Estimates, from a fitted model

Columns: ML-estimated total thermal conductivity [W/(cm K)]; ML-estimated volume per atom [Å³]; ML-estimated Young's modulus [GPa]; ML-estimated volume modulus [GPa]; ML-estimated enthalpy of formation [eV per atom]
Tl0.045Cu0.405Ag0.5InTe2: 0.0132, 31.4, 43, 38, -0.31
AlVO4: 0.0445, 11.49, 180, 120, -2.8
Sr0.95Ba0.05NiGe: 0.052, 23.2, 66, 56, -0.54
Li0.42InAg0.58Se2: 0.0109, 26.5, 39, 41, -0.68
Ca3.87Sm0.13Bi3: 0.0075, 31.7, 48, 41, -1.0
HfSbIr: 0.075, 20.3, 200, 170, -1.0
WClO2F3: 0.0108, 16.64, 25, 16, -1.9
Ga0.1In1.9Se3: 0.0111, 28.1, 39, 33, -0.64
Al0.9Ga1.1O3: 0.117, 9.46, 310, 220, -2.8
CuCr1.6Sn0.4S4: 0.0168, 17.70, 90, 90, -0.75
Mg0.26Zn0.74S: 0.063, 20.5, 77, 71, -1.2
Ge3P2: 0.065, 20.0, 90, 48, -0.10
Ga2Rh (space group Fddd, No. 70): 0.221, 14.97, 170, 150, -0.57
Mg0.8Sn0.2Se: 0.0126, 22.3, 90, 56, -1.2
TlPb2Br5: 0.00358, 31.2, 22, 19, -1.0
K4PbCl6: 0.0069, 30.4, 21, 16, -1.9